These calculated values have been blurred a little, so none is exact

At the approximate DFT-HSE06 level, Sc on Hf's site next to Si on Hf's site in HfO2 (Pca21) shows an association energy (Sc_Hf′ + Si_Hf^× ⇌ (Sc_Hf-Si_Hf)′, energy cost of separating the pair) of 0.39 eV.
At the approximate DFT-HSE06 level, the B_C–B_Si center in 3C-silicon carbide (#216) shows a double acceptor level (−1/−2) above Ev of 1.58 eV.